Surrogate-model predictions.

With ML-r2SCAN+rVV10, we obtain for La13.1Zr10.9Si7.6Y4.7O63.7 glass (remark: a learned potential made the glass) an E of 96 GPa.

Calculations on HfBC glass (atomic ratio Hf:B:C = 9:23:68, 3.052 g/cm3) with ML-r2SCAN+rVV10 (remark: a learned potential made the glass) yield an E of 522 GPa.